| Compound | Functional | Shortest nearest-neighbour distance across the interface [Å] |
|---|---|---|
| Fm-3m Ir(111) on Pca21 CoAsS(010) | ML-r2SCAN+rVV10 | 2.29 |
| TiAl(001)/ThS2(100) interface | ML-r2SCAN+rVV10 | 2.37 |
| Pd4Se(100)/Ca3SnO(100) interface | ML-r2SCAN+rVV10 | 2.44 |
| Bi2SiO5(100)/Zn2SnO4(010) [spinel (110)] interface | ML-r2SCAN+rVV10 | 1.98 |
| LaMg(100)/PdGe(011) interface | ML-r2SCAN+rVV10 | 2.78 |
| Ag2SO4(011)/MgI2(0001) interface | ML-r2SCAN+rVV10 | 3.01 |
| SrPd2(110)/SrCuAs(0001) interface | ML-r2SCAN+rVV10 | 2.55 |
| Mo3Te4(01-12)/CuAl2(101) interface | ML-r2SCAN+rVV10 | 2.52 |
| CaSe(100)/TiSi(210) interface | ML-r2SCAN+rVV10 | 2.65 |
| I-43m Ca4Al6O13(100) on Pm-3m CaTiO3(100) | ML-r2SCAN+rVV10 | 1.79 |
| Ba4Ta2O9(0001)/MgS(100) interface | ML-r2SCAN+rVV10 | 2.38 |
| Cmcm NbB(010) on Pnma LaAsTe(100) | ML-r2SCAN+rVV10 | 2.63 |